Surrogate-model predictions

P213 RuSi(100) on Fm-3m MgO(100) by ML-r2SCAN+rVV10 => work of separation W$_{sep}$ 0.88 J/m2
Fm-3m protactinium nitride (111) on top of P4/mmm CoPt(001) by ML-r2SCAN+rVV10 => work of separation W$_{sep}$ 6.08 J/m2
cerium(111) on top of Al-terminated aluminum diboride (0001) by ML-r2SCAN+rVV10 (remark: this method has passed no lab check, and failed one on pairs that react) => work of separation W$_{sep}$ 2.4 J/m2
I4/mmm molybdenum disilicide (101) on top of P-3m1 MgAl$_2$C$_2$(0001) by ML-r2SCAN+rVV10 (remark: this method failed a lab check: work of separation) => work of separation W$_{sep}$ 2 J/m2
Fm-3m palladium(100) on top of P-3m1 neodymium oxide (01-11) by ML-r2SCAN+rVV10 (remark: this method failed a lab check: work of separation) => work of separation W$_{sep}$ 1.61 J/m2
P63/mcm Zr5Si3(0001) on P-3m1 Pr2O2Se(0001) by ML-r2SCAN+rVV10 (remark: this method failed a lab check: work of separation) => work of separation W$_{sep}$ 1.85 J/m2
Pm-3m TiRu(100) on top of Fd-3m SrPd$_2$(100) by ML-r2SCAN+rVV10 => work of separation W$_{sep}$ 3.45 J/m2
CuPd(110) on top of N-terminated ε-TaN-type tantalum nitride (11−21) by ML-r2SCAN+rVV10 (remark: this method has passed no lab check, and failed one on pairs that react) => work of separation W$_{sep}$ 2.8 J/m2
I4/m Hf$_5$Te$_4$(110) on top of I4$_1$/a calcium tungstate (001) by ML-r2SCAN+rVV10 (remark: this method failed a lab check: work of separation) => work of separation W$_{sep}$ 0.93 J/m2
Pm-3m YbIn(100) on top of Pm-3m PdCu$_3$(110) by ML-r2SCAN+rVV10 => work of separation W$_{sep}$ 3.16 J/m2
P63/mmc Ru(0001) on Fm-3m HfB12(111) by ML-r2SCAN+rVV10 => work of separation W$_{sep}$ 5.93 J/m2
P4/mbm Nb$_3$Si$_2$(111) on top of Fd-3m LiGa(111) by ML-r2SCAN+rVV10 => work of separation W$_{sep}$ 2.12 J/m2
niobium(110) on top of platinum silicide (011) by ML-r2SCAN+rVV10 (remark: this method has passed no lab check, and failed one on pairs that react) => work of separation W$_{sep}$ 3.63 J/m2
I4/mmm Y$_2$BiO$_2$(103) on top of Pnma nickel germanide (101) by ML-r2SCAN+rVV10 => work of separation W$_{sep}$ 1.51 J/m2
C2/m Ni$_3$Sn$_4$(100) on top of P-3m1 palladium ditelluride (0001) by ML-r2SCAN+rVV10 => work of separation W$_{sep}$ 1.72 J/m2
P4$_2$/nmc zirconia(001) on top of Fd-3m germanium(111) by ML-r2SCAN+rVV10 => work of separation W$_{sep}$ 0.8 J/m2
Im-3m cesium(100) on top of Fm-3m sodium bromide (100) by ML-r2SCAN+rVV10 (remark: this method failed a lab check: work of separation) => work of separation W$_{sep}$ 0.25 J/m2
Fd-3m calcium pyrotantalate (100) on top of Fm-3m lanthanum nitride (100) by ML-r2SCAN+rVV10 => work of separation W$_{sep}$ 1.54 J/m2
P2/c nickel tungstate (120) on top of R-3m aluminum carbide (0001) by ML-r2SCAN+rVV10 => work of separation W$_{sep}$ 1.21 J/m2
Pm-3m TiIr$_3$(111) on top of Pm-3m TaIr$_3$(100) by ML-r2SCAN+rVV10 => work of separation W$_{sep}$ 5.95 J/m2
P4/mmm MnAl(001) on R3m InSe(0001) by ML-r2SCAN+rVV10 (remark: this method failed a lab check: work of separation) => work of separation W$_{sep}$ 1.33 J/m2
I41md NbP(001) on Fd-3m Si(111) by ML-r2SCAN+rVV10 (remark: this method failed a lab check: work of separation) => work of separation W$_{sep}$ 3.77 J/m2
Fm-3m copper(111) on top of Cmcm yttrium monosilicide (111) by ML-r2SCAN+rVV10 => work of separation W$_{sep}$ 2.49 J/m2
P-6m2 ZrTe(11-20) on Pmmn Ag3Sn(100) by ML-r2SCAN+rVV10 => work of separation W$_{sep}$ 1.31 J/m2
P63/mmc Zn(0001) on Fd-3m Si(100) by ML-r2SCAN+rVV10 (remark: this method failed a lab check: work of separation) => work of separation W$_{sep}$ 1.45 J/m2
P42/mnm SnO2(100) on P-3m1 CaCd2Sb2(0001) by ML-r2SCAN+rVV10 => work of separation W$_{sep}$ 0.68 J/m2
Im-3m W(110) on R-3m Bi2Te3(0001) by ML-r2SCAN+rVV10 (remark: this method failed a lab check: work of separation) => work of separation W$_{sep}$ 1.94 J/m2
Pnnm platinum digermanide (010) on top of Fm-3m platinum(111) by ML-r2SCAN+rVV10 => work of separation W$_{sep}$ 3.32 J/m2
P-3m1 lanthanum oxysulfide (01-11) on top of Fddd RuGa$_2$(111) by ML-r2SCAN+rVV10 => work of separation W$_{sep}$ 0.89 J/m2
P6$_3$/mmc technetium(0001) on top of P-31m strontium metaantimonate (11-20) by ML-r2SCAN+rVV10 (remark: this method failed a lab check: work of separation) => work of separation W$_{sep}$ 2.81 J/m2
magnesium(0001) on top of yttrium orthoaluminate (100) by ML-r2SCAN+rVV10 (remark: this method failed a lab check: a work of adhesion's change between two substrates) => work of separation W$_{sep}$ 1.04 J/m2
Fm-3m HfO2(111) on P63mc InN(0001)A by ML-r2SCAN+rVV10 => work of separation W$_{sep}$ 1.7 J/m2